ML estimates for materials that may not exist (not first-principles results).

According to ML-r2SCAN, Cd6Ga3Bi25Pd43 (Fm-3m) has a room-temperature resistivity of 51 μΩ cm.
According to ML-r2SCAN, the Nb$_6$C$_5$/AlGaAs$_2$(001) interface has an interface energy E$_{int}$ of 1.16 J/m^2.
At the ML-r²SCAN+D4 level, Hf$_3$Te$_2$ (No. 139) shows a bulk modulus K of 49.1 GPa.
According to an ML model of a dielectric-dependent hybrid with spin–orbit coupling, Sr0.5Pb0.5Zr0.25Ge0.75O3/PbTiO3 on SrTiO3(001) (remark: this method failed a lab check) has a valence band offset E$_v$(Sr$_{0.5}$Pb$_{0.5}$Zr$_{0.25}$Ge$_{0.75}$O$_3$) − E$_v$(PbTiO$_3$) of -0.39 eV.
At the ML-r²SCAN+rVV10 with HSE06 band edges level, monolayer HfSe$_2$ on a Tl(10-10) electrode (remark: this method failed a lab check) shows an electron injection barrier of 0.18 eV.
At the ML-HSE06 with spin–orbit coupling level, In0.6875Ga0.3125As0.8125P0.1875/Al0.9375Ga0.0625As on InP(001) (remark: this method failed a lab check) shows a conduction band offset E$_c$(Al$_{0.9375}$Ga$_{0.0625}$As) − E$_c$(In$_{0.6875}$Ga$_{0.3125}$As$_{0.8125}$P$_{0.1875}$) of 0.66 eV.
According to ML-HSE06 with spin–orbit coupling, InSb/In0.5625Al0.4375As0.3125Sb0.6875 on AlSb(110) (remark: this method failed a lab check) has a valence band offset E$_v$(InSb) − E$_v$(In$_{0.5625}$Al$_{0.4375}$As$_{0.3125}$Sb$_{0.6875}$) of 0.60 eV.
At the ML-HSE06 level, Ge on Se's site in PdGeSe3 (C2/m) (remark: further charges may be stable) shows a (0/-1) acceptor level above the valence band of 1.14 eV.
At the ML-r2SCAN level, a Nb$_5$Cu$_4$Ga$_4$(001) slab (No. 87) shows an electron work function of 4.38 eV.
According to ML-r²SCAN+rVV10 with HSE06 band edges, a Mg substitutional on Sn (Mg$_{Sn}$) in tin(II) oxide (No. 29) (remark: further charges may be stable) has a (0/-1) acceptor level above the valence band of 1.86 eV.
At the ML-r²SCAN and r²SCAN+rVV10 level, Sc$_3$Ti$_2$Sn$_5$Au$_5$Se$_5$S$_{10}$ (No. 7) shows a static dielectric constant ε$_0$ of 33.9.
At the ML-r2SCAN level, a dilute Ga solute in hafnium metal (No. 194) shows a solution energy E$_{sol}$ (elemental solute reference) of -0.61 eV.
According to ML-DD-r²SCANH with spin-orbit coupling, CsKNaAlH$_2$F$_4$ (No. 119) has an estimated VBM–CBM gap of 9.60 eV.
At the ML-r2SCAN level, a neutral Sn vacancy in Ti2Sn3O10 (Ama2) (Sn-rich) shows a formation energy E$_f$ of 9.91 eV.
According to ML-r2SCAN, ScCa$_2$YAg$_4$ (No. 166) has a plasma frequency of 4.79 eV.
At the ML-r²SCAN+rVV10 level, melt-quenched amorphous Si$_{0.77}$Al$_{0.23}$O$_{1.49}$N$_{0.263}$ (remark: a learned potential made the glass) shows a Young's modulus of 100 GPa.